A fitted model's guesses for materials that may not exist.

[ML-HSE06+SOC] In0.625Ga0.375As0.875Sb0.125/ZnxMg1−xSe (x = 0.3125) heterostructure, (001) orientation, at the in-plane lattice constant of InP0.75Sb0.25 (remark: this method failed a lab check): valence band offset (In0.625Ga0.375As0.875Sb0.125 relative to Zn0.3125Mg0.6875Se) = 1.49 eV
[ML-HSE06+SOC] AlP1−xSbx (x = 0.0625)/GaAs heterostructure, (001) orientation, at the in-plane lattice constant of In0.375Al0.625P (remark: this method failed a lab check): valence band offset (AlP0.9375Sb0.0625 relative to GaAs) = -0.71 eV
[ML-HSE06+SOC] In0.3125Al0.6875As0.1875P0.8125/InxAl1−xAs (x = 0.0625) heterostructure, (001) orientation, at the in-plane lattice constant of AlP0.625Sb0.375 (remark: this method failed a lab check): valence band offset (In0.3125Al0.6875As0.1875P0.8125 relative to In0.0625Al0.9375As) = -0.16 eV
[ML-HSE06+SOC] AlAs0.25P0.3125Sb0.4375/Al0.375Ga0.625As0.8125Sb0.1875 heterostructure, (110) orientation, at the in-plane lattice constant of Al0.25Ga0.75As (remark: this method failed a lab check): valence band offset (AlAs0.25P0.3125Sb0.4375 relative to Al0.375Ga0.625As0.8125Sb0.1875) = -0.09 eV
[ML-HSE06+SOC] InxGa1−xAs (x = 0.5625)/In0.8125Al0.1875As0.25P0.75 heterostructure, (110) orientation, at the in-plane lattice constant of GaSb (remark: this method failed a lab check): valence band offset (In0.5625Ga0.4375As relative to In0.8125Al0.1875As0.25P0.75) = 0.33 eV
[ML-HSE06+SOC] In0.5Al0.375Ga0.125As/Si1−xGex (x = 0.75) heterostructure, (001) orientation, at the in-plane lattice constant of Ge (remark: this method failed a lab check): valence band offset (In0.5Al0.375Ga0.125As relative to Si0.25Ge0.75) = -0.44 eV
[ML-HSE06+SOC] ZnSe1−xTex (x = 0.5625)/ZnxCd1−xS (x = 0.3125) heterostructure, (001) orientation, at the in-plane lattice constant of InP (remark: this method failed a lab check): valence band offset (ZnSe0.4375Te0.5625 relative to Zn0.3125Cd0.6875S) = 1.08 eV
[ML-HSE06+SOC] MgS1−xSex (x = 0.0625)/Hg0.125Zn0.125Mg0.75S heterostructure, (001) orientation, at the in-plane lattice constant of InP (remark: this method failed a lab check): valence band offset (MgS0.9375Se0.0625 relative to Hg0.125Zn0.125Mg0.75S) = -0.34 eV
[ML-HSE06+SOC] GaAs0.875Sb0.125/Si0.375Ge0.625 on Si0.78125Ge0.21875(001) (remark: this method failed a lab check): valence band offset (GaAs0.875Sb0.125 relative to Si0.375Ge0.625) = 0.05 eV
[ML-HSE06+SOC] ZnxCd1−xSe (x = 0.4375)/In0.5Al0.25Ga0.25As0.9375Sb0.0625 heterostructure, (001) orientation, at the in-plane lattice constant of InP (remark: this method failed a lab check): valence band offset (Zn0.4375Cd0.5625Se relative to In0.5Al0.25Ga0.25As0.9375Sb0.0625) = -0.80 eV
[ML-HSE06+SOC] InxAl1−xSb (x = 0.1875)/InAs heterostructure, (001) orientation, at the in-plane lattice constant of In0.875Al0.125As (remark: this method failed a lab check): valence band offset (In0.1875Al0.8125Sb relative to InAs) = 0.41 eV
[ML-HSE06+SOC] In0.6875Ga0.3125As/InAs0.25P0.5Sb0.25 on GaSb(001) (remark: this method failed a lab check): valence band offset (In0.6875Ga0.3125As relative to InAs0.25P0.5Sb0.25) = 0.02 eV
[ML-HSE06+SOC] In0.375Ga0.625As0.8125P0.1875/In0.125Ga0.875As0.875Sb0.125 heterostructure, (001) orientation, at the in-plane lattice constant of GaAs (remark: this method failed a lab check): valence band offset (In0.375Ga0.625As0.8125P0.1875 relative to In0.125Ga0.875As0.875Sb0.125) = -0.22 eV
[ML-HSE06+SOC] Si/GaAs heterostructure, (001) orientation, at the in-plane lattice constant of Si0.9375Ge0.0625 (remark: this method failed a lab check): valence band offset (Si relative to GaAs) = -0.50 eV
[ML-HSE06+SOC] AlAs0.875P0.125/AlP on AlAs(001) (remark: this method failed a lab check): valence band offset (AlAs0.875P0.125 relative to AlP) = 0.28 eV
[ML-HSE06+SOC] Al0.625Ga0.375As0.5Sb0.5/In0.1875Al0.8125As0.1875Sb0.8125 heterostructure, (001) orientation, at the in-plane lattice constant of InAs (remark: this method failed a lab check): valence band offset (Al0.625Ga0.375As0.5Sb0.5 relative to In0.1875Al0.8125As0.1875Sb0.8125) = -0.02 eV
[ML-HSE06+SOC] GaSb/In0.125Al0.75Ga0.125P heterostructure, (001) orientation, at the in-plane lattice constant of AlP (remark: this method failed a lab check): valence band offset (GaSb relative to In0.125Al0.75Ga0.125P) = 2.12 eV
[ML-HSE06+SOC] In0.1875Al0.125Ga0.6875As/MgSe1−xTex (x = 0.875) heterostructure, (001) orientation, at the in-plane lattice constant of Zn0.375Cd0.625Te (remark: this method failed a lab check): valence band offset (In0.1875Al0.125Ga0.6875As relative to MgSe0.125Te0.875) = 1.15 eV
[ML-HSE06+SOC] In0.1875Ga0.8125As0.375Sb0.625/GaSb heterostructure, (001) orientation, at the in-plane lattice constant of InAs (remark: this method failed a lab check): valence band offset (In0.1875Ga0.8125As0.375Sb0.625 relative to GaSb) = -0.12 eV
[ML-HSE06+SOC] InxGa1−xAs (x = 0.3125)/InxAl1−xAs (x = 0.8125) heterostructure, (001) orientation, at the in-plane lattice constant of GaSb (remark: this method failed a lab check): valence band offset (In0.3125Ga0.6875As relative to In0.8125Al0.1875As) = 0.29 eV
[ML-HSE06+SOC] InxGa1−xP (x = 0.3125)/MgS1−xSex (x = 0.1875) heterostructure, (110) orientation, at the in-plane lattice constant of GaAs (remark: this method failed a lab check): valence band offset (In0.3125Ga0.6875P relative to MgS0.8125Se0.1875) = 1.91 eV
[ML-HSE06+SOC] InAs/AlAs0.4375Sb0.5625 on In0.5625Al0.4375As(001) (remark: this method failed a lab check): valence band offset (InAs relative to AlAs0.4375Sb0.5625) = 0.10 eV
[ML-HSE06+SOC] Ge1−xSnx (x = 0.125)/MgS heterostructure, (001) orientation, at the in-plane lattice constant of AlAs0.875P0.125 (remark: this method failed a lab check): valence band offset (Ge0.875Sn0.125 relative to MgS) = 2.54 eV
[ML-HSE06+SOC] InxGa1−xSb (x = 0.0625)/InxAl1−xAs (x = 0.8125) heterostructure, (001) orientation, at the in-plane lattice constant of In0.875Al0.125As (remark: this method failed a lab check): valence band offset (In0.0625Ga0.9375Sb relative to In0.8125Al0.1875As) = 0.79 eV